Approximate values from a learned model for real and hypothetical materials

[ML-HSE06 + SOC] In0.75Ga0.25As0.8125Sb0.1875/Al0.625Ga0.375P0.25Sb0.75 heterostructure on GaSb(001): predicted bandgap of the first layer = 0.140 eV